Estimates, from a fitted model

Columns: ML-estimated energy of formation [eV/atom]; ML-estimated Young's modulus [GPa]; ML-estimated average volume per atom [Å³]; ML-estimated Debye temperature [K]
Ni7Pb3O15: -1.1 140 10.76 360
ClSTm: -2.5 48 26.0 210
Gd$_{3}$Si$_{4}$: -0.77 140 20.8 350
Cs3Bi5O9: -1.4 35 22.4 160
NaCaBe$_{2}$B$_{2}$O$_{6}$H: -2.7 110 10.12 590
Rb$_{3}$MoO$_{3}$As: -1.7 30 24.9 190
CdHCl: -0.62 23 19.46 180
Cd$_{51}$Zr$_{14}$: -0.17 90 21.2 230